LaScC (Pmmn) was studied in ML-r²SCAN+rVV10, where its R at λ = 633 nm equals 42.2 %.
Within ML-DFT-r2SCAN, tetragonal SrGeCoP₂ (#119) is found to have a R at λ = 633 nm of 47.6 %.